Provenance: each value below was estimated by a machine-learned model emulating the named method, and none was calculated or measured. Some random noise has been added.

For an extra S atom between lattice sites where HfSi (FeB type) meets SiGe(110) (remark: an idealized interface), we find the ML-estimated r2SCAN interface segregation energy to be -2.96 eV.
Checked the ML-estimated r2SCAN segregation energy per atom (most stable interface position minus a position inside the semiconductor) for a single Ag interstitial at the boundary between SiGe(001) and a film of Hf5Ge3 (remark: an idealized interface) and got -2.5 eV.
The ML-estimated r2SCAN number for the segregation energy per dopant atom of B on a host lattice site at the interface of Eu on SiGe(001) (remark: an idealized interface) is -1.2 eV.
Entry for the Nb_i defect in the interfacial region of NiSi2 (fluorite type)/Si(110) (remark: an idealized interface): ML-estimated r2SCAN bulk-to-interface segregation energy = about -2.2 eV.
Here the bulk-to-interface transfer energy (dopant energy at the best interface site minus that in the semiconductor) for Sb occupying one Si site at the interface that Si(110) forms with Gd3Si5 (remark: an idealized interface) is given by ML-estimated r2SCAN as -1.31 eV.
For a system consisting of CoSi (FeSi type) on Si(110) with a single H interstitial at the interface (remark: an idealized interface), the ML-estimated r2SCAN best-site segregation energy (interface minus semiconductor interior) is -1.12 eV.
Within the ML-estimated r2SCAN approximation, the segregation energy (energy change on moving the dopant from inside the semiconductor to its most stable interface site) for a single Mg atom replacing Si at the Si(001) face beneath a layer of YGe (CrB type) (remark: an idealized interface) takes the value -2.6 eV.
For the best-site segregation energy of an extra F atom between lattice sites at the plane of contact between Zr2Ag and Si(001) (remark: an idealized interface), ML-estimated r2SCAN yields -2.44 eV.
For one N atom in place of a host Si atom at an interface site in the ZrAg/Si(001) stack (remark: an idealized interface), we find the ML-estimated r2SCAN segregation energy per dopant atom to be -3.7 eV.
If ML-estimated r2SCAN is used for substitutional Zn on the Ge site placed at the PtGe2 (CaCl2 type)-on-Ge(111) interface (remark: an idealized interface), the resulting bulk-to-interface segregation energy is -0.6 eV.
Applied to Zn occupying one Si site placed at the Hf2Cu-on-SiGe(110) interface (remark: an idealized interface), ML-estimated r2SCAN gives the segregation energy (best interface site versus semiconductor bulk, negative values favour pile-up) as -1.23 eV.
The ML-estimated r2SCAN result for the segregation energy per atom (most stable interface position minus a position inside the semiconductor) of the W_i defect at an interface site in the amorphous Zr0.9Al0.1O1.95/Si(001) stack (remark: an idealized interface; a learned potential made the glass) is about 0.05 eV.
What does ML-estimated r2SCAN give for the segregation energy (dopant energy at the best interface site minus that inside the semiconductor) of an extra Hf atom between lattice sites at the junction of PtSn4 and Si(110) (remark: an idealized interface)? -1.7 eV.
Evaluating the segregation energy (negative when the best interface site is more stable than a site inside the semiconductor) for interstitial Li at the boundary between SiGe(001) and a film of amorphous Al0.9Mg0.1O1.45 (remark: an idealized interface; a learned potential made the glass) with ML-estimated r2SCAN gives -2.79 eV.
For the interface segregation energy (referenced to the dopant inside the semiconductor, negative if the best interface site attracts it) for the ScGe/SiGe(001) interface with an interstitial Sc atom (remark: an idealized interface), the ML-estimated r2SCAN value is -1.2 eV.
